Calculated results with some random noise added

{"formula": "monoclinic HfO2", "case": "H_i defect immediately neighbouring In at a site normally held by Hf", "xc": "approximate HSE06", "reaction energy gain for In_Hf(0) + H_i(+1) → In_Hf–H_i(+1) [eV]": 0.05}